HNO3 (P21/c) by ML-HSE06 -> estimated band gap 5.76 eV
V5Cr4Rh (P4/mmm), (100) surface by ML-r²SCAN -> surface energy 2.58 J/m2
Zr$_5$Ni$_2$Hf (#123) by ML-r²SCAN -> energy of formation -0.13 eV/atom
K2ZrSe3 (P21/m), interstitial K, in the growth that favours it most by ML-r²SCAN+rVV10 with HSE06 band edges (remark: further charges may be stable) -> formation energy with Fermi level in mid gap 0.83 eV
Zn5Te4S (Imm2), Co on Zn's site by ML-r²SCAN+rVV10 with HSE06 band edges (remark: further charges may be stable) -> transition level above valence band (0/-1) 1.42 eV
Ga$_3$LuO$_6$ (#166) by ML-HSE06 -> electronic permittivity 3.72
melt-quenched amorphous As$_{28}$Ti$_{14}$Se$_{47}$Te$_{11}$ by ML-r²SCAN+D3 (remark: a learned potential made the glass) -> formation energy -0.25 eV/atom
AlCuOSe (#67) by ML-r²SCAN -> electronic permittivity 5.77
AgYSe$_2$ (#12), V$_{Ag}$ defect, in the growth environment that most promotes this defect by ML-r²SCAN with HSE06 band edges (remark: further charges may be stable) -> formation energy with Fermi level in mid gap -0.20 eV
Ba$_7$Sb$_6$P$_{14}$O$_{49}$ (#40) by ML-HSE06 -> estimated band gap 4.80 eV
Ta (Im-3m), dilute Ag solute by ML-r²SCAN -> heat of solution from its element 1.00 eV
CaAsTe (#62) by ML-r²SCAN+rVV10 (remark: without LO-TO splitting) -> top optical phonon 241 cm-1
InW$_5$Nb$_3$Se (#107) by ML-r²SCAN -> estimated band gap 0.00 eV
YSb3Se6 (Pm) by ML-r²SCAN -> bulk modulus 21.3 GPa
In$_2$Cu$_2$Se$_3$S (#5) by ML-DD-r²SCANH with spin-orbit coupling -> estimated band gap 0.75 eV
Ga$_{0.5}$In$_{0.5}$Sb/Al$_{0.8125}$In$_{0.1875}$P interface (substrate: InAs(001)) by ML-HSE06 with spin–orbit coupling (remark: this method failed a lab check) -> hole barrier from the first layer into the second 1.15 eV
Ga$_3$ZnAg$_4$Sr$_2$ (#115) by ML-r²SCAN -> plasma frequency 5.11 eV
In$_6$IrBa (#123) by ML-r²SCAN -> shear modulus 27.7 GPa
V2WMo2 (R-3m), (10-11) surface by ML-RPBE -> adsorption energy of H by RPBE -0.72 eV
cubic Ar (110)/tetragonal BaSrTi$_2$O$_6$ (110) [perovskite (100)] heterojunction by ML-r²SCAN+rVV10 with HSE06 band edges -> valence offset (film less substrate) -4.28 eV
melt-quenched amorphous Ga$_{21}$Te$_{62}$Se$_{17}$ by ML-r²SCAN+rVV10 (remark: a learned potential made the glass) -> formation energy -0.17 eV/atom
film of largely disordered Al$_3$Ir on a-ZrO$_2$ by ML-r²SCAN (remark: a learned potential made the glass; this method failed a lab check) -> effective work function 3.61 eV
WTl$_6$O$_{12}$ (#148), migration of the tungsten interstitial, ion charge: 2, path: the easiest by ML-HSE06 on a learned potential's paths -> migration barrier 1.75 eV
Ag (001) on AlN (10$\bar{1}$0) (wurtzite type) by ML-r²SCAN+rVV10 with HSE06 band edges -> electron barrier 3.14 eV
SrGe$_2$Si$_2$O$_7$ (#15) by ML-r²SCAN -> bulk modulus 51.7 GPa
C$_6$H$_6$BaN$_{10}$O$_2$S(010) surface (#2), from the bulk band edges by ML-HSE06 -> ionization energy 6.49 eV
SiGe (100) covered by NbCr$_2$ by ML-r²SCAN with HSE06 band edges (remark: this method failed a lab check) -> electron barrier 0.59 eV
cubic TiN (100)/cubic GaN (110) interface by ML-r²SCAN+rVV10 with HSE06 band edges (remark: this method failed a lab check) -> electron barrier 0.71 eV
Fe$_4$Mn$_3$LaO$_{12}$ (#204), V$_{Fe}$ defect, in the growth environment that most promotes this defect by ML-r²SCAN with HSE06 band edges (remark: further charges may be stable) -> formation energy with Fermi level in mid gap 1.74 eV
Ca4AuPd2 (I-42d), (211) surface by ML-r²SCAN -> surface energy 0.71 J/m2
melt-quenched amorphous 87SiO$_2$-13MgO (mol%) by an ML model of a learned potential -> density 2.25 g/cm³
β-YSF (10$\bar{1}$0) on a tetragonal ZnSnAs$_2$ (110) substrate by ML-r²SCAN+rVV10 (remark: this method failed a lab check) -> work of separation 0.53 J/m²